| crystal | theory | remark | EWF [eV] |
|---|---|---|---|
| film of largely disordered WZr on SiO2 | ML-r2SCAN meta-GGA | a learned potential made the glass; this method failed a lab check | 3.64 |